{"compound": "RbZnVO₄", "space_group": "I4̄m2", "method": "ML-r2SCAN shifted to the HSE06 gap", "efficiency of an ideal solar cell 0.5 μm thick by direct absorption [%]": 0.0}
{"compound": "CoGaICl₄", "space_group": "P1̄", "method": "ML-r2SCAN+U+rVV10 shifted to the HSE06 gap", "efficiency of an ideal solar cell 0.5 μm thick by direct absorption [%]": 0.9}
{"compound": "Lu2Zn2SbAsO2", "space_group": "Pmm2", "method": "ML-r2SCAN shifted to the HSE06 gap", "efficiency of an ideal solar cell 0.5 μm thick by direct absorption [%]": 11.2}
{"compound": "FrH₂NbO₄", "space_group": "Fdd2", "method": "ML-r2SCAN shifted to the HSE06 gap", "efficiency of an ideal solar cell 0.5 μm thick by direct absorption [%]": 0.0}
{"compound": "Li₂YInTe₄", "space_group": "P2/m", "method": "ML-r2SCAN+rVV10 shifted to the HSE06 gap", "efficiency of an ideal solar cell 0.5 μm thick by direct absorption [%]": 11.4}
{"compound": "CeI₃Cl", "space_group": "Imma", "method": "ML-r2SCAN+rVV10 shifted to the HSE06 gap", "efficiency of an ideal solar cell 0.5 μm thick by direct absorption [%]": 28.6}
{"compound": "YBiO3", "space_group": "R3c", "method": "ML-r2SCAN shifted to the HSE06 gap", "efficiency of an ideal solar cell 0.5 μm thick by direct absorption [%]": 0.0}
{"compound": "NiMn₂Ti₃(PO₄)₆", "space_group": "P1", "method": "ML-r2SCAN+U shifted to the HSE06 gap", "efficiency of an ideal solar cell 0.5 μm thick by direct absorption [%]": 3.6}